Properties predicted by machine learning for possibly hypothetical materials

Task: estimate the ML-r2SCAN meta-GGA result for YMg20Zn3Sn3Pt9 [P4mm].
Answer: E_coh per atom 3.52 eV per atom

Q: What does ML-r2SCAN+rVV10 give for Na3Al2Ga4Cu3As12 [Cmm2]?
A: The E_coh per atom is 3.36 eV per atom.

Q: What does ML-r2SCAN+rVV10 give for NaGa2AsS2 [I-4m2]?
A: The E_coh per atom is 3.57 eV per atom.

Task: estimate the ML-r2SCAN meta-GGA result for Mn5VGe3 [P6_3/mcm].
Answer: E_coh per atom 3.82 eV per atom

Task: estimate the ML-r2SCAN meta-GGA result for LiScNiPb [F-43m].
Answer: E_coh per atom 3.63 eV per atom

Q: What does ML-r2SCAN meta-GGA give for V4Fe3Co2O16 [P-1]?
A: The E_coh per atom is 5.58 eV per atom.

Task: estimate the ML-r2SCAN meta-GGA result for Ba4YCo3O12 [C2/m].
Answer: E_coh per atom 5.32 eV per atom

Q: What does ML-r2SCAN meta-GGA give for Nb8Ni2PdSb4 [I-42m]?
A: The E_coh per atom is 5.36 eV per atom.

Q: What does ML-r2SCAN meta-GGA give for Lu3Co4Tl3 [Cmmm]?
A: The E_coh per atom is 3.92 eV per atom.

Task: estimate the ML-r2SCAN meta-GGA result for BaAgB [C2/m].
Answer: E_coh per atom 3.90 eV per atom

Q: What does ML-r2SCAN+rVV10 give for Ca5Y2Al4Ru3 [C2/m]?
A: The E_coh per atom is 4.19 eV per atom.

Task: estimate the ML-r2SCAN meta-GGA result for CdSc2TiS6 [P2_12_12_1].
Answer: E_coh per atom 4.85 eV per atom

Task: estimate the ML-r2SCAN meta-GGA result for BaSrFe2O5 [I4/mmm].
Answer: E_coh per atom 5.42 eV per atom

Q: What does ML-r2SCAN meta-GGA give for ordered Hf3Ga0.5Al0.5 [Amm2]?
A: The E_coh per atom is 5.87 eV per atom.

Q: What does ML-r2SCAN meta-GGA give for Au5N4 [C2]?
A: The E_coh per atom is 3.54 eV per atom.

Task: estimate the ML-r2SCAN meta-GGA result for Ti2AlRh5 [Pna21].
Answer: E_coh per atom 5.91 eV per atom